| compound | symmetry | system | functional | remark | result |
|---|---|---|---|---|---|
| hexagonal GaS (gallium(II) sulfide) | P6_3/mmc | S vacancy | ML-HSE06 hybrid DFT | further charges may be stable | acceptor level (0/1−) above Ev 1.77 eV |
| rhombohedral Ba2AsCl | R-3m | neutral Cl vacancy, at the Cl-rich extreme | ML-r2SCAN+rVV10 | - | formation enthalpy 4.77 eV |
| CsLuGeS3 | P21/m | - | ML-r2SCAN meta-GGA | - | predicted VBM–CBM gap 1.29 eV |
| I4/mmm Hf3Te2(001) on P21 HfZrO4(102) [ferroelectric hafnia (210)] | - | - | ML-r2SCAN+rVV10 with HSE06 band edges | this method failed a lab check | n-SBH 2.89 eV |